Learned estimates of DFT results.

## strontium sulfide SrS<sub>2</sub> (I4/mcm)
ML-r2SCAN+rVV10 results
vib. free energy (100 K): 31.1 meV atom⁻¹